Estimated by a model fitted to DFT

Formula & Theory & Remark & Ideal work of separation (W$_{sep}$) [J/m^2] \\
\hline
Pnma LaLuO$_{3}$(100) covered by P$\bar{6}$m2 TaN(10$\bar{1}$0) & ML-predicted r2SCAN+rVV10 & this method failed a lab check: work of separation & 1.5 \\
P$\bar{3}$m1 Cs$_{2}$PtC$_{2}$(10$\bar{1}$0) covered by R$\bar{3}$m RbLuSe$_{2}$(10$\bar{1}$4) & ML-predicted r2SCAN+rVV10 & - & 0.2 \\
P3$_{2}$21 SiO$_{2}$(10$\bar{1}$1) covered by R$\bar{3}$m RbHoO$_{2}$(10$\bar{1}$4) & ML-predicted r2SCAN+rVV10 & - & 1.8 \\
P$\bar{3}$m1 CaMg$_{2}$Sb$_{2}$(0001) covered by C2/c LaNbO$_{4}$(22$\bar{1}$) & ML-predicted r2SCAN+rVV10 & - & 1 \\